Estimates, from a fitted model

# ML-estimated shear modulus G [GPa]
N3TiZr2 = 165
Br6Ti = 4.83
orthorhombic H2O5TiZn2 (Imm2) = 28.2
Cr5Ge = 104
Se0.85Ge0.15O2 = 20.8
Sm0.25Y0.75 = 21.6
Ag2CdSiTe4 = 14.5
Nb3.84Ge0.16 = 38.8
GeNi2 = 49.1
GeOs5 = 131
Ca1.01Ge0.0505Sn0.9595Fe0.01Si0.98O5 = 57
Al2.09Ga0.91Fe = 73
La3SrNMnO8 = 51
Be2GeSe4 = 32.6
Al2Er2O7Sr = 111